ML estimates:

Compound; Space group; Functional; Result
Rb2NpRu2Br10 (rubidium neptunium ruthenium bromide); Pca2_1; ML-r2SCAN+rVV10; hole mass 13.3 m_e
K2LiScP2 (potassium lithium scandium phosphide); Ibam; ML-r2SCAN+rVV10; hole mass 1.07 m_e
Tl2SbI5; C2; ML-r2SCAN+rVV10; hole mass 0.76 m_e
Si4F6ClKO6; P-1; ML-r2SCAN+rVV10; hole mass 14.1 m_e
Mg2NdBO6; P21/c; ML-r2SCAN; hole mass 5.2 m_e
Sb(HF2)F4; C2/m; ML-r2SCAN+rVV10; hole mass 8.9 m_e
Cs2Cu2CdBr6 (cesium copper cadmium bromide); Pmm2; ML-r2SCAN+rVV10; hole mass 2.78 m_e
LaTi9Bi6H27S3O12; P-1; ML-r2SCAN+rVV10; hole mass 2.93 m_e
CePtSbS3; P2_12_12_1; ML-HSE06 with spin-orbit coupling where it matters, averaged at 300 K, over all directions; mean hole mass in HSE06 5.7 mₑ
K2TeCl7; Cm; ML-r2SCAN; hole mass 4.7 m_e
Zn3GaAlSe6; R3; ML-r2SCAN+rVV10; hole mass 1.08 m_e
Sr2ZnAl2Se8·2H2O; C2/c; ML-r2SCAN; hole mass 1.78 m_e
GeFH; P-3m1; an ML model of a calculation of effective masses (r2SCAN on HSE06+D3's structure, without spin-orbit coupling); mean hole mass 0.93 mₑ
H14C19N3ClO6; P-1; ML-r2SCAN+rVV10; hole mass 9.5 m_e
K5GaO4; P42/nmc; ML-r2SCAN; hole mass 15.7 m_e
LiSc3VCuPbO9; P21/m; ML-r2SCAN; hole mass 7.6 m_e
Ba4Ce3O9(O2); P31m; ML-r2SCAN; hole mass 4.5 m_e
Tl3NpSb2Se6; C2/m; ML-r2SCAN+rVV10; hole mass 2.45 m_e
K4TlAg2Ge2Br13; Cmcm; ML-r2SCAN+rVV10; hole mass 0.53 m_e
Fr2SiF6; Fm-3m; ML-r2SCAN; hole mass 16.7 m_e
Ag2Te3O8; P-1; ML-r2SCAN; hole mass 4.7 m_e
EuTaO4 (europium tantalum oxide); C2/c; ML-r2SCAN; hole mass 4.2 m_e
C13H19NO2; P-1; ML-r2SCAN, without spin-orbit coupling, averaged at 300 K, over all directions; mean hole mass 10.9 mₑ
V2W2O11 (vanadium tungsten oxide); P2_1/c; ML-r2SCAN+U; hole mass 4.0 m_e
Ca2ZnSb2 (calcium zinc antimonide); Ibam; ML-r2SCAN+rVV10; hole mass 0.36 m_e
RbLiHg2I6 (rubidium lithium mercury iodide); R-3; ML-r2SCAN+rVV10; hole mass 2.07 m_e
GeCr3(AsO4)4; Pm; ML-r2SCAN+U; hole mass 7.8 m_e
Lu3Mn5O14 (lutetium manganese oxide); Pm-3m; ML-r2SCAN; hole mass 2.30 m_e
CaB2P6; Amm2; ML-r2SCAN, averaged at 300 K, over all directions; mean hole mass 0.53 mₑ
Tl2Pb2US6 (thallium lead uranium sulfide); C2/m; ML-r2SCAN+rVV10; hole mass 2.31 m_e
MgCr4NiO8 (magnesium chromium nickel oxide); Pbcn; ML-r2SCAN+U; hole mass 10.1 m_e
KBi2AlSe5 (potassium bismuth aluminum selenide); Cmc2_1; ML-r2SCAN+rVV10; hole mass 0.98 m_e